{"compound": "CoRhSi (111) surface", "space_group": "Fm-3m", "method": "ML-RPBE", "RPBE ΔE_ads(*S) [eV]": -1.02}
{"compound": "Hf3N5Ni3 (0001) surface", "space_group": "P63/mmc", "method": "ML-DFT-r2SCAN", "ΔE_NH3* (r2SCAN) [eV]": -1.13}
{"compound": "In3RhS6 (001) surface", "space_group": "Fdd2", "method": "an ML model of the study of adsorption in HSE06+D4 (starting from r²SCAN's structures)", "E_ads of CO (HSE06+D4) [eV]": -1.12}
{"compound": "HfTeY (011) surface", "space_group": "Immm", "method": "an ML model of the study of adsorption in HSE06 (starting from r²SCAN's structures)", "HSE06 adsorption energy of F [eV]": -2.69}
{"compound": "Ir4RuTi3 (110) surface", "space_group": "Im-3m", "method": "ML-RPBE", "OH adsorption energy (RPBE) [eV]": -0.98}
{"compound": "CCuPY (001) surface", "space_group": "P4/nmm", "method": "ML-RPBE", "RPBE ΔE_ads(*O) [eV]": -0.76}
{"compound": "Hf5Ru6Zn (011) surface", "space_group": "Immm", "method": "ML-RPBE", "OOH adsorption energy (RPBE) [eV]": 2.10}
{"compound": "MoS3", "space_group": "Cmcm", "system": "(010) surface", "method": "ML-DFT-r2SCAN", "ΔE_OH* (r2SCAN) [eV]": 1.41}
{"compound": "O3Pt2Sn (13-1) surface", "space_group": "C2/m", "method": "ML-DFT-r2SCAN", "ΔE_NH3* (r2SCAN) [eV]": -1.46}
{"compound": "SSi3 (111) surface", "space_group": "Pm-3m", "method": "an ML model of the study of adsorption in HSE06 (starting from r²SCAN's structures)", "ΔE_ads(OH) at the HSE06 level [eV]": -0.80}
{"compound": "HfTaSe", "space_group": "P4/nmm", "system": "(001) surface", "method": "ML-RPBE", "RPBE ΔE_ads(*N) [eV]": 2.05}
{"compound": "RuZr2 (001) surface", "space_group": "I4/mmm", "method": "ML-DFT-r2SCAN", "r2SCAN-calculated fluorine adsorption energy ΔE_F [eV]": -2.63}